Calculated results with some random noise added

Task: estimate the approximate HSE06 result for a nearest-neighbor pair of fluorine in place of one oxygen atom and aluminum in place of one hafnium atom in Hf0.5Zr0.5O2 in hafnia's polar orthorhombic form, with Hf and Zr in alternate (001) planes.
Answer: complex binding energy for total charge -1 0.7 eV

Task: estimate the approximate HSE06 result for Cd on Ga's site next to a vacancy of P in zinc-blende GaP (remark: v_P can rearrange into a lower defect).
Answer: energy released by the reaction Cd_Ga(-1) + v_P(+1) → Cd_Ga–v_P(0) 1.25 eV

Q: What does approximate HSE06 give for La at a site normally held by Hf directly beside Nb at a site normally held by Hf in monoclinic HfO2?
A: The binding energy with the Fermi level at the conduction band's bottom is -0.26 eV.

Q: What does approximate HSE06 give for Ta occupying one Sn site and substitutional Zn on the Sn site side by side in rutile SnO2 (space group P42/mnm)?
A: The binding energy for Ta_Sn(+1) + Zn_Sn(-1) → Ta_Sn–Zn_Sn(0) is 0.89 eV.

Task: estimate the approximate HSE06 result for the 1NN complex of substitutional Al on the Ga site with Cd at a site normally held by Ga in wurtzite GaN.
Answer: binding energy of the neutral pair 0.73 eV

Q: What does approximate HSE06 give for B on Ga's site next to N on As's site in zinc-blende GaAs (remark: B_Ga–N_As(-2) has rearranged away from the named sites)?
A: The energy lowering upon pairing, B_Ga(0) + N_As(0) + 2 e⁻ → B_Ga–N_As(-2) is 0.35 eV.

Q: What does approximate HSE06 give for a complex of As at a Si site and a F atom at an interstitial site in SiGe, ordered as zinc blende (the real alloy is random) (remark: As_Si–F_i(+2) can rearrange into a lower defect; F_i(+1) can rearrange into a lower defect; F_i can rearrange into a lower defect)?
A: The pair binding energy for a Fermi level at the valence band's top is -0.84 eV.

Task: estimate the approximate HSE06 result for the Si vacancy beside a Ga atom occupying a Si site in 4H-SiC (remark: Ga_Si–v_Si(-1) can rearrange into a lower defect; Ga_Si–v_Si can rearrange into a lower defect; v_Si can rearrange into a lower defect).
Answer: binding energy (positive if they attract) (Fermi level at mid-gap) -0.05 eV

Q: What does approximate HSE06 give for B on Si's site next to interstitial Si in silicon?
A: The binding energy (positive if they attract) (between neutral defects) is 1.44 eV.

Q: What does approximate HSE06 give for B on Be's site next to B on Be's site in bromellite (BeO)?
A: The reaction energy gain for B_Be(-1) + B_Be(+1) → B_Be–B_Be(0) is 1.73 eV.

Q: What does approximate HSE06 give for the Ti_Al-Zn_Al pair in α-Al2O3?
A: The binding energy (positive if they attract) (between neutral defects) is 3.92 eV.

Task: estimate the approximate HSE06 result for C replacing a N atom next to a Si atom occupying a B site in BN (space group F-43m).
Answer: defect-pair binding energy for C_N(-1) + Si_B(+1) → C_N–Si_B(0) 1.21 eV